| crystal | theory | remark | static dielectric constant |
|---|---|---|---|
| glassy (CaO)0.506(Lu2O3)0.235(ZrO2)0.259 | ML-r²SCAN | a learned potential made the glass | 16.1 |